Surrogate-model predictions

h-BN, pair made of a nitrogen antisite on the boron site and a hafnium dopant on a boron site
functional: surrogate HSE06 hybrid DFT
E_bind for Hf_B[-] + N_B[0] → (Hf_B-N_B)[-] (isolated defects minus complex): 2.39 eV

low quartz (SiO2), pair made of a sodium interstitial and a sodium interstitial
functional: ML-estimated HSE06 hybrid DFT
E_bind for Na_i[-] + Na_i[+] → (Na_i-Na_i)[0] (isolated defects minus complex): 2.23 eV

monoclinic HfO2 [P21/c], Be on Hf's site next to Se on O's site
functional: ML-estimated HSE06 hybrid DFT
E_bind for Be_Hf[0] + Se_O[6+] → (Be_Hf-Se_O)[6+] (isolated defects minus complex): 4.78 eV

Si, pair made of substitutional niobium and substitutional copper
functional: surrogate HSE06 hybrid DFT
E_bind for neutral pair from neutral constituents (isolated defects minus complex): 1.65 eV

indium gallium zinc oxide InGaZnO4 [P2/m], pair made of a vacancy on the gallium sublattice and a germanium dopant on an indium site, an ordered alloy
functional: ML-HSE06 hybrid DFT
E_bind for Ge_In[+] + V_Ga[0] + 2 h⁺ → (Ge_In-V_Ga)[3+] (isolated defects minus complex): 0.47 eV

baddeleyite (ZrO2), pair made of a tungsten dopant on a zirconium site and a tellurium dopant on an oxygen site
functional: estimated HSE06 hybrid DFT
E_bind for Te_O[0] + W_Zr[2+] → (Te_O-W_Zr)[2+] (isolated defects minus complex): 0.74 eV

ordered Hf0.5Zr0.5O2 [Pc], pair made of a zinc dopant on a zirconium site and a tantalum dopant on a hafnium site, an ordered alloy
functional: estimated HSE06 hybrid DFT
E_bind for Ta_Hf[-] + Zn_Zr[2-] → (Ta_Hf-Zn_Zr)[3-] (isolated defects minus complex): 0 eV

rutile TiO2, pair made of a hydrogen interstitial and an indium dopant on a titanium site
functional: estimated HSE06 hybrid DFT
E_bind for Fermi level at the host's own trapped hole's level (isolated defects minus complex): -0.02 eV

Ge, pair made of a fluorine interstitial and substitutional boron
functional: estimated HSE06 hybrid DFT
E_bind for EF = Ev + Eg/2 (isolated defects minus complex): 0.21 eV

zinc oxide ZnO, pair made of a lithium interstitial and a carbon dopant on a zinc site
functional: surrogate HSE06 hybrid DFT
E_bind for C_Zn[2+] + Li_i[+] → (C_Zn-Li_i)[3+] (isolated defects minus complex): -0.29 eV

aluminum nitride AlN, pair made of interstitial nitrogen and a niobium dopant on an aluminum site
functional: ML-predicted HSE06 hybrid DFT
E_bind for Nb_Al[0] + N_i[3-] → (Nb_Al-N_i)[3-] (isolated defects minus complex): 1.74 eV

rhombohedral LaAlO3, pair made of a gallium dopant on a lanthanum site and a beryllium dopant on a lanthanum site
functional: ML-estimated HSE06 hybrid DFT
E_bind for Be_La[+] + Ga_La[0] → (Be_La-Ga_La)[+] (isolated defects minus complex): 0.67 eV

3C-SiC [F-43m], pair made of a tellurium dopant on a carbon site and a carbon antisite on the silicon site
functional: ML-HSE06 hybrid DFT
E_bind for C_Si[0] + Te_C[2+] + e⁻ → (C_Si-Te_C)[+] (isolated defects minus complex): 1.65 eV

hafnon (HfSiO4), pair made of a tungsten dopant on a hafnium site and a sodium dopant on a silicon site
functional: ML-predicted HSE06 hybrid DFT
E_bind for neutral pair from neutral constituents (isolated defects minus complex): 4.98 eV

gallium antimonide GaSb, pair made of a tellurium dopant on an antimony site and a scandium dopant on a gallium site
functional: ML-estimated HSE06 hybrid DFT
E_bind for neutral pair from neutral constituents (isolated defects minus complex): 0.19 eV

c-In2O3, pair made of a sodium dopant on an indium site and a lanthanum dopant on an indium site
functional: ML-HSE06 hybrid DFT
E_bind for neutral pair from neutral constituents (isolated defects minus complex): 0.6 eV

gallium arsenide GaAs, pair made of a chromium interstitial and a vacancy on the arsenic sublattice
functional: estimated HSE06 hybrid DFT
E_bind for V_As[0] + Cr_i[+] → (V_As-Cr_i)[+] (isolated defects minus complex): 1.72 eV

gallium nitride GaN, pair made of a titanium dopant on a gallium site and a hafnium dopant on a gallium site
functional: ML-estimated HSE06 hybrid DFT
E_bind for Hf_Ga[+] + Ti_Ga[0] → (Hf_Ga-Ti_Ga)[+] (isolated defects minus complex): 0.18 eV

sapphire (Al2O3), pair made of a carbon dopant on an aluminum site and a barium dopant on an aluminum site
functional: ML-estimated HSE06 hybrid DFT
E_bind for neutral pair from neutral constituents (isolated defects minus complex): 4.89 eV

hexagonal La2O3 [P-3m1], C on O's site next to Cl on O's site
functional: ML-predicted HSE06 hybrid DFT
E_bind for neutral pair from neutral constituents (isolated defects minus complex): 2.32 eV

β-Si3N4 [P63/m], Al on Si's site next to Y on Si's site
functional: surrogate HSE06 hybrid DFT
E_bind for p-type limit, EF = Ev (isolated defects minus complex): 0.51 eV

beta-Ga2O3 [C2/m], pair made of a vacancy on the gallium sublattice and an yttrium dopant on a gallium site
functional: ML-estimated HSE06 hybrid DFT
E_bind for Y_Ga[0] + V_Ga[+] → (Y_Ga-V_Ga)[+] (isolated defects minus complex): 0.08 eV

sinoite (Si2N2O), pair made of a strontium dopant on a silicon site and a hafnium dopant on a silicon site
functional: ML-estimated HSE06 hybrid DFT
E_bind for EF = Ev + Eg/2 (isolated defects minus complex): 0.35 eV

bromellite (BeO), pair made of an yttrium dopant on a beryllium site and a nitrogen dopant on an oxygen site
functional: estimated HSE06 hybrid DFT
E_bind for N_O[+] + Y_Be[+] → (N_O-Y_Be)[2+] (isolated defects minus complex): 0.21 eV